Learned estimates of DFT results for real and hypothetical materials (not calculations)

[ML-r2SCAN+rVV10 with HSE06 band edges] SrS(100) (Fm-3m)/SiO2(10-11) (P3221) heterojunction, fit 2: ΔE_v (SrS relative to SiO2) = 2.63 eV
[ML-r2SCAN+rVV10 with HSE06 band edges] Ca3V2O8(100) (C2/m)/La2SiO5(010) (P21/c) heterojunction: ΔE_v (Ca3V2O8 relative to La2SiO5) = -0.34 eV
[ML-r2SCAN+rVV10 with HSE06 band edges] Pnma BeAl2O4(101) on Pnnm In4Se3(010): ΔE_v (BeAl2O4 relative to In4Se3) = -3.79 eV
[ML-r2SCAN+rVV10 with HSE06 band edges] AlF3(01-12) (R-3c)/YOF(0001) (R-3m) heterojunction: ΔE_v (AlF3 relative to YOF) = -4.05 eV
[ML-r2SCAN+rVV10 with HSE06 band edges] BaHCl(001) (P4/nmm)/ZnSiAs2(101) (I-42d) heterojunction: ΔE_v (BaHCl relative to ZnSiAs2) = -1.65 eV
[ML-r2SCAN+rVV10 with HSE06 band edges] Sr2Si(100) (Pnma)/Zn3Mo2O9(10-2) (P21/m) heterojunction: ΔE_v (Sr2Si relative to Zn3Mo2O9) = 3.57 eV
[ML-r2SCAN+rVV10 with HSE06 band edges] Cu2CdSiTe4(001) (I-42m)/ZrO2(110) (Pca21) heterojunction: ΔE_v (Cu2CdSiTe4 relative to ZrO2) = 2.91 eV
[ML-r2SCAN+rVV10 with HSE06 band edges] P2O5(100) (Pnma)/ZnSnF6(01-12) (R-3) heterojunction: ΔE_v (P2O5 relative to ZnSnF6) = 0.48 eV
[ML-r2SCAN+rVV10 with HSE06 band edges] RbLaS2(10-14) (R-3m)/AgAlSe2(110) (I-42d) heterojunction: ΔE_v (RbLaS2 relative to AgAlSe2) = -0.55 eV
[ML-r2SCAN+rVV10 with HSE06 band edges] AgYTe2(001) (P-421m)/Zr3GeO8(001) (I-42m) heterojunction: ΔE_v (AgYTe2 relative to Zr3GeO8) = 3.94 eV
[ML-r2SCAN+rVV10 with HSE06 band edges] SrZn2P2(0001) (P-3m1)/GeO2(100) (P42/mnm) heterojunction: ΔE_v (SrZn2P2 relative to GeO2) = 3.90 eV
[ML-r2SCAN+rVV10 with HSE06 band edges] ZnIn2Te4(100) (I-4)/LiOH(001) (P4/nmm) heterojunction: ΔE_v (ZnIn2Te4 relative to LiOH) = 0.16 eV